Rough figures, taken from calculations and perturbed at random

- Hf0.5Zr0.5O2 in hafnia's polar orthorhombic form, with Hf and Zr in alternate (001) planes, Al_Zr substitution next to a missing O atom: approximate HSE06 thermodynamic charge transition level (0/-1) from the valence band 4.32 eV
- hexagonal La2O3, N at an O site paired with Y in place of one La atom: approximate HSE06 (remark: the host may rearrange around N_O–Y_La(+3); the host may rearrange around N_O(+3); N_O(+3) may not be converged) binding energy (positive if they attract) (N_O(+3) + Y_La(0) → N_O–Y_La(+3)) 0.47 eV
- θ-Al2O3, Ga(Al) diffusing via V(Al) with charge -3: approximate r2SCAN diffusion barrier (along [0 1 0]) 2.5 eV
- monoclinic HfO2, Ba at a Hf site next to La substituting for Hf: approximate HSE06 (remark: the host may rearrange around Ba_Hf–La_Hf(-1); the host may rearrange around Ba_Hf(0)) energy gain upon Ba_Hf(0) + La_Hf(-1) → Ba_Hf–La_Hf(-1) 0.01 eV